{"formula": "YbCoGa5", "sg": "P2/c", "xc": "ML-r2SCAN", "bulk modulus B [GPa]": 88}